Output of a DFT surrogate for possibly hypothetical materials (not simulated directly):

crystal & theory & result \\
\hline
Al$_{0.375}$Ga$_{0.625}$As$_{0.9375}$P$_{0.0625}$–GaAsP (P fraction 0.375) heterointerface on GaAs(001) & ML-HSE06 with spin–orbit coupling & estimated band gap of GaAs$_{0.625}$P$_{0.375}$ 1.61 eV \\
Al$_{0.0625}$Ga$_{0.9375}$As$_{0.6875}$P$_{0.3125}$–InAlAs (In fraction 0.125) heterointerface on GaAs(001) & ML-HSE06 with spin–orbit coupling & estimated band gap of In$_{0.125}$Al$_{0.875}$As 1.86 eV \\
GaAsP (P fraction 0.875)–Al$_{0.8125}$Ga$_{0.1875}$As$_{0.875}$P$_{0.125}$ heterointerface on AlAs(001) & ML-HSE06 with spin–orbit coupling & estimated band gap of Al$_{0.8125}$Ga$_{0.1875}$As$_{0.875}$P$_{0.125}$ 1.96 eV \\
GaPSb (Sb fraction 0.625)–Si heterointerface on Si(110) & ML-HSE06 with spin–orbit coupling & estimated band gap of Si 1.16 eV \\
AlN–In$_{0.125}$Al$_{0.375}$Ga$_{0.5}$N heterointerface on GaN(10−10) & ML-HSE06 with spin–orbit coupling & estimated band gap of In$_{0.125}$Al$_{0.375}$Ga$_{0.5}$N 3.41 eV \\
InGaP (In fraction 0.125)–InAlP (In fraction 0.0625) heterointerface on GaAs(001) & ML-HSE06 with spin–orbit coupling & estimated band gap of In$_{0.0625}$Al$_{0.9375}$P 1.91 eV \\
HgZnSe (Hg fraction 0.1875)–AlPSb (Sb fraction 0.3125) heterointerface on Si$_{0.25}$Ge$_{0.75}$(001) & ML-HSE06 with spin–orbit coupling & estimated band gap of AlP$_{0.6875}$Sb$_{0.3125}$ 1.37 eV \\
MgSSe (Se fraction 0.625)–AlAsSb (Sb fraction 0.4375) heterointerface on InP(001) & ML-HSE06 with spin–orbit coupling & estimated band gap of AlAs$_{0.5625}$Sb$_{0.4375}$ 1.60 eV \\
CdS$_{0.375}$Se$_{0.5625}$Te$_{0.0625}$–Zn$_{0.375}$Cd$_{0.125}$Mg$_{0.5}$Se heterointerface on InP(001) & ML-HSE06 with spin–orbit coupling & estimated band gap of Zn$_{0.375}$Cd$_{0.125}$Mg$_{0.5}$Se 2.66 eV \\
InAs–InAlAs (In fraction 0.0625) heterointerface on InAs$_{0.4375}$P$_{0.5625}$(001) & ML-HSE06 with spin–orbit coupling & estimated band gap of In$_{0.0625}$Al$_{0.9375}$As 1.51 eV \\
GaAs/In0.3125Al0.6875P on InP(001) & ML-HSE06 with spin–orbit coupling & estimated band gap of In$_{0.3125}$Al$_{0.6875}$P 1.67 eV \\
ZnCdSe (Zn fraction 0.5)–Zn$_{0.25}$Cd$_{0.1875}$Mg$_{0.5625}$Se heterointerface on In$_{0.09}$Ga$_{0.91}$As(001) & ML-HSE06 with spin–orbit coupling & estimated band gap of Zn$_{0.25}$Cd$_{0.1875}$Mg$_{0.5625}$Se 2.62 eV \\
InSb–In$_{0.125}$Al$_{0.875}$As$_{0.125}$Sb$_{0.875}$ heterointerface on In$_{0.375}$Ga$_{0.625}$Sb(001) & ML-HSE06 with spin–orbit coupling & estimated band gap of In$_{0.125}$Al$_{0.875}$As$_{0.125}$Sb$_{0.875}$ 1.28 eV \\
GaPSb (Sb fraction 0.1875)–In$_{0.1875}$Ga$_{0.8125}$As$_{0.4375}$P$_{0.5625}$ heterointerface on Si$_{0.75}$Ge$_{0.25}$(001) & ML-HSE06 with spin–orbit coupling & estimated band gap of In$_{0.1875}$Ga$_{0.8125}$As$_{0.4375}$P$_{0.5625}$ 1.61 eV \\
SiGe (Ge fraction 0.90625)–In$_{0.3125}$Ga$_{0.6875}$P$_{0.9375}$Sb$_{0.0625}$ heterointerface on Si(001) & ML-HSE06 with spin–orbit coupling & estimated band gap of In$_{0.3125}$Ga$_{0.6875}$P$_{0.9375}$Sb$_{0.0625}$ 1.38 eV \\
InAlAs (In fraction 0.625)–InGaAs (In fraction 0.25) heterointerface on InP(110) & ML-HSE06 with spin–orbit coupling & estimated band gap of In$_{0.25}$Ga$_{0.75}$As 0.543 eV \\
Al$_{0.75}$Ga$_{0.25}$As$_{0.8125}$Sb$_{0.1875}$–AlAs heterointerface on InP(110) & ML-HSE06 with spin–orbit coupling & estimated band gap of AlAs 1.77 eV \\
InAs–InGaAs (In fraction 0.5) heterointerface on InP(001) & ML-HSE06 with spin–orbit coupling & estimated band gap of In$_{0.5}$Ga$_{0.5}$As 0.64 eV \\
GaAsSb (Sb fraction 0.25)–In$_{0.1875}$Al$_{0.5625}$Ga$_{0.25}$As heterointerface on In$_{0.5}$Ga$_{0.5}$As(001) & ML-HSE06 with spin–orbit coupling & estimated band gap of In$_{0.1875}$Al$_{0.5625}$Ga$_{0.25}$As 1.53 eV \\
MgSe–GaAsSb (Sb fraction 0.3125) heterointerface on GaSb(001) & ML-HSE06 with spin–orbit coupling & estimated band gap of GaAs$_{0.6875}$Sb$_{0.3125}$ 0.300 eV \\
GaAs–InGaAs (In fraction 0.0625) heterointerface on InAs(001) & ML-HSE06 with spin–orbit coupling & estimated band gap of In$_{0.0625}$Ga$_{0.9375}$As 0.296 eV \\
InAs0.4375P0.5625/Zn0.5625Cd0.4375S0.3125Se0.6875 on InP(001) & ML-HSE06 with spin–orbit coupling & estimated band gap of Zn$_{0.5625}$Cd$_{0.4375}$S$_{0.3125}$Se$_{0.6875}$ 1.87 eV \\
ZnMgSe (Zn fraction 0.875)–HgZnSe (Hg fraction 0.375) heterointerface on GaAs$_{0.625}$Sb$_{0.375}$(001) & ML-HSE06 with spin–orbit coupling & estimated band gap of Hg$_{0.375}$Zn$_{0.625}$Se 1.11 eV \\
InAlP (In fraction 0.75)–GaAsSb (Sb fraction 0.625) heterointerface on InP(001) & ML-HSE06 with spin–orbit coupling & estimated band gap of GaAs$_{0.375}$Sb$_{0.625}$ 0.66 eV \\